A fitted model's guesses for known or invented materials (not simulated directly):

ML-r2SCAN run on Nd2Ge2O7 (Cm) finished: static ε_r = 13.7
ML-r2SCAN run on TiZr3Pd2 (C2/m) finished: formation energy from the elements = -0.43 eV/atom
ML-r2SCAN run on hexagonal Mn2GeC (P63/mmc, No. 194), (10-10) slab finished: E_vac − E_F = 4.34 eV
ML-RPBE run on ZrRe4IrOs (P-6m2), (11-20) surface finished: E_ads of OH (RPBE) = -1.25 eV
ML-r²SCAN with HSE06's shift run on amorphous HfO2-PbO-SrO (26 mol% PbO and 9 mol% SrO, balance HfO2) (remark: a learned potential made the glass; this method failed a lab check) finished: estimated optical band gap (Tauc) = 3.73 eV
ML-r2SCAN run on orthorhombic ordered Sr0.5Ba1.5Ge (Pmc21, No. 26) finished: static ε_r = 32.7
ML-r²SCAN+U+rVV10 run on Cs3TiCl6 (C2/c) finished: bulk modulus B_0 = 17.7 GPa
ML-r2SCAN run on monoclinic CaLaPd2Al4 (C2/m, No. 12) finished: formation energy from the elements = -0.72 eV/atom